KInTe$_{2}$(211) [I4/mcm] deposited on tungsten diselenide (0001) [P6$_{3}$/mmc]
functional: ML-r2SCAN+rVV10 with HSE06 band edges
valence offset (film less substrate): 0.13 eV

monoclinic Gd$_{2}$Se$_{4}$Sn (P2/m, monoclinic), (001) face
functional: an ML model of the study of adsorption in HSE06 (starting from r2SCAN+rVV10's structures)
adsorption energy of O by HSE06: 1.36 eV

monoclinic Ba$_{3}$Cd$_{2}$P$_{4}$ (C2/m, monoclinic)
functional: ML-r2SCAN+rVV10
remark: without LO-TO splitting
top optical phonon: 390 cm⁻¹

monoclinic Hf$_{3}$MgN$_{5}$Na (Cm, monoclinic)
functional: ML-r2SCAN+rVV10
shear modulus: 127 GPa

Mg4MoPd3PtW3O24 (C2/c)
functional: ML-DFT (r2SCAN)
bulk modulus: 135 GPa

trigonal AlO$_{6}$WY (P-31c, trigonal), vacancy on the W sublattice (VW)
functional: ML-r2SCAN with HSE06 band edges
remark: further charges may be stable
transition level above valence band (+1/0): 1.76 eV

half-Heusler InLiSi
functional: ML-DFT (r2SCAN)
predicted band gap: 0.39 eV

(Mg,Sc)O$_{x}$-inserted amorphous SiO$_{2}$/HfO$_{2}$ at a cation dose of 3.6×10¹⁴ cm⁻² (50% Mg, 50% Sc)
functional: ML-DFT (r2SCAN)
remark: a learned potential made the glass; this method failed a lab check; the HfO2 is largely crystalline
threshold shift: -0.256 V

monoclinic BrCl$_{2}$LiSr (P2$_{1}$/m, monoclinic)
functional: ML-r2SCAN+rVV10
predicted band gap: 5.64 eV

Fm-3m SnTe(110) on C2/m SrBi2O4(100)
functional: ML-r2SCAN+rVV10 with HSE06 band edges
valence offset (film less substrate): 2.15 eV

FeCo$_{2}$Si/cadmium sulfide (0001) Schottky junction
functional: ML-DFT (r2SCAN)
interface energy: 1.80 J/m²

orthorhombic InLa$_{2}$Sb (Cmcm, orthorhombic), (151) face
functional: ML-DFT (PBEsol)
surface energy: 0.77 J/m²

silver tantalate/calcium hafnate on a (001) KTaO$_{3}$ substrate
functional: an ML model of a dielectric-dependent hybrid + spin-orbit coupling
remark: this method failed a lab check
electron barrier from the first layer into the second: 2.53 eV

monoclinic HMnN$_{2}$S$_{3}$ (P2$_{1}$/c, monoclinic), at 300 K
functional: ML-DFT (r2SCAN)
isotopically pure lattice thermal conductivity: 2.80 W/(m K)

BaCaGe (Pnma), Ca and Ba on each other's sites, charge: 0
functional: ML-DFT (r2SCAN)
energy to exchange two nearby atoms: 0.42 eV

monoclinic FeNiO$_{12}$V$_{4}$ (C2, monoclinic)
functional: ML-r2SCAN, quasi-harmonic to first order
mean linear thermal expansion at 300 K by r2SCAN: 6.0 10⁻⁶/K

manganese telluride (11-20) [P6$_{3}$/mmc] deposited on ScPdSb(110) [F-43m]
functional: ML-r2SCAN+rVV10 with HSE06 band edges
valence offset (film less substrate): -0.70 eV

orthorhombic LaS$_{4}$Ta (Pna2$_{1}$, orthorhombic)
functional: ML-DFT (r2SCAN)
electronic permittivity by r2SCAN: 9.2

orthorhombic O$_{4}$SnSr$_{2}$ (Pbam, orthorhombic), neutral vacancy on the O sublattice (VO), O-rich
functional: ML-r2SCAN+rVV10
defect formation energy: 5.07 eV

nickel(001)/lead fluoride (111) (fluorite structure) stack
functional: ML-r2SCAN+rVV10 with HSE06 band edges
electron barrier: 2.37 eV

Ba0.5Ca0.5Zr0.75Sn0.25O3/BaHf0.75Ti0.25O3 on KTaO3(001)
functional: an ML model of a dielectric-dependent hybrid + spin-orbit coupling
remark: this method failed a lab check
hole barrier from the first layer into the second: -0.31 eV

Rb2SrPb2S4 (P63/m)
functional: ML-r2SCAN+rVV10
mean electron mass: 0.48 electron masses

aluminum antimonide/Ga$_{0.8125}$Al$_{0.1875}$N on a (0001) GaN substrate
functional: ML-HSE06 + spin-orbit coupling
remark: this method failed a lab check
hole barrier from the first layer into the second: 1.83 eV

amorphous Si95Nb5 oxynitride with 23% N
functional: ML-r2SCAN+rVV10
remark: a learned potential made the glass
density: 2.61 g/cm³